Learned estimates of DFT results for possibly hypothetical materials (not simulated directly).

ML-r2SCAN and HSE06 gives Na2Sn2S3 in C2/c an optical dielectric constant of 6.17. ML-HSE06 gives MgWO4·H2O in C2/c an optical dielectric constant of 2.66. ML-HSE06 predicts that Cu2(AsO4)Cl in P2_1/m has an optical dielectric constant of 3.64. ML-r²SCAN predicts that OsO3F2 in P-1 has an ε_∞ (r2SCAN) of 3.28. ML-r²SCAN predicts that Ag2Al2Se3S in C2 has an optical dielectric constant of 5.86. ML-r²SCAN predicts that SrClF in P4/nmm has an ε_∞ (r2SCAN) of 2.74. ML-HSE06 predicts that K2Sr3O4 in R-3m has an optical dielectric constant of 3.06. ML-r²SCAN gives MnPaTiO6 in C2/c an optical dielectric constant of 6.08.